Estimates for ideal, clean interfaces

## half-Heusler ZrCoBi(110)/monoclinic Cu2SiSe3(010)
surrogate r2SCAN+rVV10 results
work of separation: 1.7 J m-2

## Pm-3n Nb3Ge(111) on P6/mmm YGa2(11-20)
surrogate r2SCAN+rVV10 results
work of separation: 3.29 J m-2

## P-31c Ti6O(0001) on P21/m HfS3(001)
surrogate r2SCAN+rVV10 results
remark: this method failed a lab check: work of separation
work of separation: 4.13 J m-2

## cubic lanthanum monosulfide (100)/cubic lithium sulfide (110)
surrogate r2SCAN+rVV10 results
remark: this method failed a lab check: work of separation
work of separation: 0.54 J m-2